Estimated by a model fitted to DFT

Within ML-estimated r2SCAN, interstitially diffusing P in the +1 charge state in HfSiO4 (I41/amd) (zircon-type) is found to have a rate-limiting migration barrier of 1.04 eV.
Within estimated r2SCAN, In_Hf + V_Hf complex with charge -5 in monoclinic HfO2 is found to have an activation energy for migration of 2.44 eV.